Surrogate-model predictions

4H-SiC, F at the Si position neighboring interstitial vanadium by ML-estimated hybrid DFT (HSE06) => pair binding energy for F_Si′ + vanadium_i′ ⇌ (F_Si–vanadium_i)′′ (energy released on pairing) 4.08 eV
monoclinic HfO2 (space group P21/c), Te on O's site next to W on Hf's site by surrogate hybrid DFT (HSE06) (remark: shallow levels aren't counted) => (3-/4-) transition level above the valence band 5.66 eV
rutile SnO2, Cd at the Sn position neighboring Ta at the Sn position by estimated hybrid DFT (HSE06) => pair binding energy for Cd_Sn^{×} + Ta_Sn^{•} ⇌ (Cd_Sn–Ta_Sn)^{•} (energy released on pairing) 0.5 eV
alpha-Al2O3 (space group R-3c), Li at the Al position neighboring Si at the Al position by ML-predicted hybrid DFT (HSE06) => pair binding energy for Li_Al′′ + Si_Al′ ⇌ (Li_Al–Si_Al)′′′ (energy released on pairing) -0.32 eV
beta-Ga2O3 (space group C2/m), interstitial C neighboring an O interstitial by surrogate hybrid DFT (HSE06) => pair binding energy for C_i^{×} + O_i^{×} ⇌ (C_i–O_i)^{×} (energy released on pairing) 2.39 eV
cubic diamond (C), Ag at a substitutional site neighboring Be at a substitutional site by ML-hybrid DFT (HSE06) => pair binding energy for Ag_C^{×} + Be_C^{×} ⇌ (Ag_C–Be_C)^{×} (energy released on pairing) 6.77 eV
monoclinic ZrO2 (space group P21/c), C at the Zr position neighboring Ga at the Zr position by ML-predicted hybrid DFT (HSE06) (remark: shallow levels aren't counted) => (-/3-) transition level below the conduction band 0.87 eV
GaN, Na at the Ga position neighboring interstitial Li by ML-predicted hybrid DFT (HSE06) => pair binding energy for Na_Ga′′ + Li_i^{•} ⇌ (Na_Ga–Li_i)′ (energy released on pairing) 1.39 eV